* BiGaO3/Pb0.5Sr0.5TiO3, pseudomorphic on SrZr0.5Sn0.5O3(001): an ML model of a dielectric-dependent hybrid+SOC (remark: this method failed a lab check) conduction-band offset (Sr0.5Pb0.5TiO3 minus BiGaO3) -0.20 eV
* Sr0.5Pb0.5Sn0.5Ti0.5O3/La0.5Bi0.5Al0.25In0.75O3, pseudomorphic on SrSnO3(001): an ML model of a dielectric-dependent hybrid+SOC (remark: this method failed a lab check) conduction-band offset (La0.5Bi0.5Al0.25In0.75O3 minus Sr0.5Pb0.5Sn0.5Ti0.5O3) 0.21 eV
* KSb0.25Ta0.75O3/potassium niobate, pseudomorphic on GdScO3(001): an ML model of a dielectric-dependent hybrid+SOC (remark: this method failed a lab check) conduction-band offset (KNbO3 minus KTa0.75Sb0.25O3) -0.85 eV
* Y0.5Bi0.5ScO3/AgNbO3 on SrZr0.75Sn0.25O3(001): an ML model of a dielectric-dependent hybrid+SOC (remark: this method failed a lab check) conduction-band offset (AgNbO3 minus Y0.5Bi0.5ScO3) -1.80 eV